Surrogate-model predictions

α-Al$_{2}$O$_{3}$, complex of a substitutional Sr impurity at the Al site and interstitial vanadium; estimated HSE06 (remark: shallow levels aren't counted); (0/-1) CTL above the VBM 6.63 eV
monoclinic HfO2, one As atom in place of a host O atom paired with one Nb atom in place of a host Hf atom at nearest-neighbour distance; ML-estimated HSE06 (remark: shallow levels aren't counted); thermodynamic -1/-2 level above the valence band 4.73 eV
hexagonal La2O3, titanium replacing a lanthanum atom beside germanium in place of one lanthanum atom; ML-HSE06 (remark: shallow levels aren't counted); position of the +2/0 level above the VBM 3.34 eV
wurtzite GaN, Ni occupying one Ga site paired with Sc occupying one Ga site at nearest-neighbour distance; ML-HSE06 (remark: shallow levels aren't counted); E(+1/0) − E_VBM 0.17 eV
monoclinic ZrO2 (P21/c), Ti at a site normally held by Zr adjacent to one Te atom in place of a host O atom; ML-HSE06 (remark: shallow levels aren't counted); +4/+2 thermodynamic level (from VBM) 1.26 eV
tetragonal SrTiO3 (I4/mcm), C replacing an O atom next to W in place of one Sr atom; ML-estimated HSE06 (remark: shallow levels aren't counted); position of the +2/+1 level above the VBM 2.69 eV
InGaZnO4 (P2/m), one Ge atom in place of a host In atom adjacent to the W_In substitutional defect, an ordered alloy; ML-HSE06 (remark: shallow levels aren't counted); position of the +3/+2 level above the VBM 2.41 eV
diamond, N substituting for C in the first coordination shell of K at an interstitial site; ML-HSE06 (remark: shallow levels aren't counted); +1/0 charge-state transition energy above the VBM 2.76 eV
4H-SiC (P63mc), C on Si's site next to interstitial Mn; surrogate HSE06 (remark: shallow levels aren't counted); transition level above valence band (+1/0) 2.37 eV
wurtzite ZnO (P63mc), antimony on the zinc site next to a Zn_i interstitial; ML-HSE06 (remark: shallow levels aren't counted); +3/+2 ionization level above the VBM 1.88 eV
zinc-blende ZnTe, Li_Zn-H_i complex; estimated HSE06 (remark: shallow levels aren't counted); ε(0/-2) above the valence band maximum 1.64 eV
germanium, O replacing a Ge atom beside Ca at a Ge site; ML-estimated HSE06 (remark: shallow levels aren't counted); thermodynamic charge transition level (+1/0) from the valence band 0.01 eV